# Properties predicted by machine learning for real and hypothetical materials

[an ML model of a dielectric-dependent hybrid+SOC] junction between β-Al0.5In0.25Ga1.25O3 and β-AlIn0.25Ga0.75O3, coherently strained to (−201)-oriented β-In0.25Ga1.75O3 (remark: this method failed a lab check): band offset CBM(β-AlIn0.25Ga0.75O3) − CBM(β-Al0.5In0.25Ga1.25O3) = 0.34 eV
[an ML model of a dielectric-dependent hybrid+SOC] PbHf0.75Sn0.25O3/BiYO3 on BaSn0.5Ge0.5O3(001) (remark: this method failed a lab check): band offset CBM(BiYO3) − CBM(PbHf0.75Sn0.25O3) = 0.90 eV